Estimated by a model fitted to DFT

{"compound": "3C-silicon carbide", "system": "pair made of a gallium substitutional on silicon and a tin substitutional on silicon", "method": "ML-estimated DFT-HSE06", "pair binding energy (Ga_Si[-] + Sn_Si[0] → (Ga_Si–Sn_Si)[-], isolated defects minus complex) [eV]": -0.08}
{"compound": "zinc oxide", "system": "pair made of a boron substitutional on zinc and a vacancy on the oxygen sublattice", "method": "estimated DFT-HSE06", "remark": "shallow levels aren't counted", "(+/3+) CTL above the VBM [eV]": 1.71}
{"compound": "monoclinic zirconium dioxide", "system": "pair made of a tantalum substitutional on zirconium and interstitial sodium", "method": "estimated DFT-HSE06", "pair binding energy (Ta_Zr[0] + Naᵢ[+] → (Ta_Zr–Naᵢ)[+], isolated defects minus complex) [eV]": 0.15}
{"compound": "α-aluminum oxide", "space_group": "R3̄c, No. 167", "system": "pair made of a tin substitutional on aluminum and a zirconium substitutional on aluminum", "method": "surrogate DFT-HSE06", "remark": "shallow levels aren't counted", "(0/2+) CTL above the VBM [eV]": 4.81}
{"compound": "rutile germania", "system": "pair made of a tantalum substitutional on germanium and a tantalum substitutional on germanium", "method": "surrogate DFT-HSE06", "remark": "shallow levels aren't counted", "(0/2+) CTL above the VBM [eV]": 3.64}
{"compound": "titanium dioxide", "space_group": "P4₂/mnm, No. 136", "system": "interstitial tungsten (Wᵢ) diffusion, rutile, charge state +2", "method": "ML-estimated DFT-r2SCAN", "migration barrier [eV]": 1.9}
{"compound": "alpha-quartz silica", "space_group": "P3₂21, No. 154", "system": "pair made of a fluorine substitutional on oxygen and a phosphorus substitutional on oxygen", "method": "surrogate DFT-HSE06", "remark": "shallow levels aren't counted", "(2-/0) CTL above the VBM [eV]": 6.7}
{"compound": "gallium phosphide", "system": "pair made of a chlorine substitutional on phosphorus and a vacancy on the phosphorus sublattice", "method": "estimated DFT-HSE06", "remark": "shallow levels aren't counted", "(+/3+) CTL above the VBM [eV]": 0.39}